Estimates, from a fitted model

Columns: ML-estimated enthalpy of formation [eV/atom]; ML-estimated Debye temperature [kelvin]
calcium bromide iodide (CaIBr): -2.10 148
GdTa2: -0.01 193
PrHg₃: -0.48 137
AgIrO₂: -0.55 259
CsAuBr₄: -0.88 97.2
calcium hydride fluoride (CaHF): -2.46 524
Ba₂Ta₂O₇: -3.31 354
Ce₀.₉₇Y₀.₀₃O₁.₉₇: -3.81 456
RhSi₂: -0.50 391
Al₅Ni: -0.28 489
GePbBr₆: -0.78 122
SmBr₂: -2.08 158
VO₄ (C2/c): -1.52 286
K4SeO5: -1.66 303
Ag2Sb: 0.01 186
Ca₂Nb₄Ce₂ReO₁₇: -3.09 424
ordered Na₀.₇₅Li₂.₂₅As: -0.73 414
BF: -1.80 212
DySI: -2.05 165
AlRh₂: -0.68 382
Fe(ClO₃)₃: -0.30 266
NaPrCs₂Cl₆: -2.49 183
Sc2Ni: -0.38 306
Cs₄MgBr₆: -2.05 126
CuLi: -0.05 283
K3Al3Ga2N6: -0.91 522
K₄ZrO₅: -2.21 331
KN: -0.13 258
NaI2 (P6/mmm): -0.93 114
SiSe₁.₈S₀.₂: -0.62 159
K2Sn5Cl14: -1.36 170
Co₂TiTe₄: -0.45 219